Approximate values from a learned model for known or invented materials (not calculations).

## TlK2SbTe3(210) surface (P213)
ML-RPBE results
OOH adsorption energy using the revised PBE functional of Hammer, Hansen and Nørskov: 3.50 eV

## Ga2HgO4(100) surface (Fd-3m)
an ML model of the study of adsorption in HSE06 (starting from r2SCAN's structures) results
S adsorption energy (HSE06): 0.76 eV

## YPS4 (yttrium thiophosphate) (R3), (0001) surface plane
ML-RPBE results
RPBE ΔE_ads(*H): 1.23 eV

## Zn2Mg6Ba(001) surface (P4/mmm)
ML-r2SCAN meta-GGA results
sulfur adsorption energy calculated with the r²SCAN functional: -2.64 eV